# Learned estimates of DFT results for materials that may not exist (not calculations)

| formula | space group | system | theory | result |
|---|---|---|---|---|
| VSe (vanadium selenide) | P6̄m2 | (303̄1) face | ML-r2SCAN meta-GGA | energy of oxygen adsorption with the regularized-restored SCAN (r²SCAN) functional -1.43 eV |
| Al-Zn compound Al₂Zn₃ | C2/c | (201̄) face | ML-RPBE | energy of adsorption of CO (GGA-RPBE) -0.27 eV |
| BaMg₂ZnGe (barium magnesium zinc germanide) | I4mm | (112) face | ML-RPBE | Ead of O using RPBE -1.44 eV |
| Sr-Zn compound Sr₂Zn₃ | Cmce | (010) face | ML-RPBE | Ead of O using RPBE -1.71 eV |
| Dy₂Ti₂MnAl₂Mo₄ | C2/c | (001) face | an ML model of the study of adsorption in HSE06+D4 (starting from r2SCAN's structures) | energy change on carbon adsorption using the HSE06 hybrid functional with Grimme's D4 dispersion 1.12 eV |
| Hf-Nb-Ni compound HfNbNi₂ | P4/nmm | (100) face | an ML model of the study of adsorption in HSE06 (starting from r2SCAN's structures) | oxygen adsorption energy calculated with the HSE06 hybrid functional -2.64 eV |
| Ni₄TiGeO₈ | F4̄3m | (100) face | ML-RPBE | Ead of Cl using RPBE -0.20 eV |
| TaNbGe₂As₂ | P4mm | (110) face | an ML model of the study of adsorption in HSE06 (starting from r2SCAN's structures) | OH adsorption energy (HSE06) -1.17 eV |